{"compound": "I-42m Cu2CdSiTe4(001) on R-3m Bi2Te3(0001)", "method": "ML-r2SCAN+rVV10 with HSE06 band edges", "band offset VBM(film) − VBM(substrate) [eV]": 0.77}
{"compound": "amorphous As51Al26Y23 oxynitride with 23% N", "method": "ML-r2SCAN+rVV10", "remark": "a learned potential made the glass", "Young's modulus [GPa]": 97}
{"compound": "orthorhombic LiSc2AgSe2S5", "space_group": "Imma", "method": "ML-r2SCAN+rVV10", "hole mass [mₑ]": 0.70}
{"compound": "tetragonal Cu8ZrHf7O24", "space_group": "I4mm", "system": "neutral vacancy on the Zr sublattice, Zr-rich", "method": "ML-DFT-r2SCAN", "E_f [eV]": 14.24}
{"compound": "monoclinic YMnS3", "space_group": "C2/m", "method": "ML-r2SCAN, without spin-orbit coupling, averaged at 300 K, over all directions", "avg. m_h* [mₑ]": 1.50}
{"compound": "a-Hf0.9Ca0.1O1.9 on a Si substrate", "method": "ML-r2SCAN with hybrid band edges", "remark": "a learned potential made the glass; this method failed a lab check", "ΔE_c (insulator minus the semiconductor) [eV]": 1.61}
{"compound": "tetragonal NiHg2SiS4", "space_group": "I-4", "method": "ML-DFT-r2SCAN", "static dielectric constant κ": 18.8}
{"compound": "cubic Sc3SnO", "space_group": "Pm-3m", "system": "oxygen–scandium anti-site defect pair, charge: 0", "method": "ML-DFT-r2SCAN", "energy cost of swapping two nearby atoms [eV]": 4.95}
{"compound": "Pnma CaH2(100) on P2/c ScTaO4(110)", "method": "ML-r2SCAN+rVV10 with HSE06 band edges", "band offset VBM(film) − VBM(substrate) [eV]": 2.18}
{"compound": "triclinic Hf2CoIn", "space_group": "P1", "system": "(1-10) surface", "method": "ML-DFT-r2SCAN", "E_surf [J m⁻²]": 1.63}
{"compound": "rhombohedral RbHoO2", "space_group": "R-3m", "system": "interstitial O", "method": "ML-r2SCAN with HSE06 band edges", "remark": "further charges may be stable; 4f levels left out", "charge-state transition level (0/-) referenced to the VBM [eV]": 3.11}
{"compound": "orthorhombic CaHg3Te4", "space_group": "Amm2", "method": "ML-r2SCAN+rVV10", "remark": "without LO-TO splitting", "ω_max(Γ) [1/cm]": 198}
{"compound": "trigonal Ta5Ir4Au", "space_group": "P-31c", "method": "ML-r2SCAN, quasi-harmonic to first order", "direction-averaged linear expansion coefficient α_L(300 K) computed with the r2SCAN functional [10⁻⁶/K]": 7.4}
{"compound": "monoclinic CaAgZnCl5", "space_group": "C2/c", "method": "ML-r2SCAN+rVV10", "formation enthalpy [eV/atom]": -1.72}
{"compound": "monoclinic SrWO4", "space_group": "P2/c", "system": "(111) surface", "method": "ML-r2SCAN+rVV10", "E_surf [J m⁻²]": 0.74}
{"compound": "amorphous Sr32Si31Al25Y12 oxide", "method": "ML-DFT-r2SCAN", "remark": "a learned potential made the glass", "formation energy [eV/atom]": -3.24}
{"compound": "Ga5As4P", "space_group": "C2221", "method": "ML-r2SCAN+rVV10", "bulk elastic modulus [GPa]": 78}
{"compound": "rhombohedral Hf17Te18", "space_group": "R3m", "method": "ML-DFT-r2SCAN", "α_V/3 at 300 K [10⁻⁶/K]": 10.0}
{"compound": "V6CoPt", "space_group": "Pm-3", "method": "ML-DFT-r2SCAN", "α_V/3 at 300 K [10⁻⁶/K]": 7.2}
{"compound": "orthorhombic Li2Ca2(SeO4)3", "space_group": "Pbcn", "system": "interstitial O", "method": "ML-DFT-HSE06", "remark": "further charges may be stable", "charge-state transition level (+/0) referenced to the VBM [eV]": 1.99}
{"compound": "amorphous Al52As21Te27", "method": "ML-r2SCAN+rVV10", "remark": "a learned potential made the glass", "density ρ [g/cm3]": 4.33}
{"compound": "C16H12Mn3N2O16", "space_group": "P-1", "method": "ML-r2SCAN+rVV10", "bulk elastic modulus [GPa]": 37.0}
{"compound": "CaZnSe2", "space_group": "R-3m", "system": "neutral Se vacancy, Se-rich", "method": "ML-r2SCAN+rVV10", "E_f [eV]": 3.34}
{"compound": "(Dy,Mo)O_x-inserted amorphous SiO2/HfO2 (inserted cations: 75% Dy, 25% Mo)", "method": "ML-DFT-r2SCAN", "remark": "a learned potential made the glass; this method failed a lab check; the HfO2 is largely crystalline", "ΔV_th [V]": -0.290}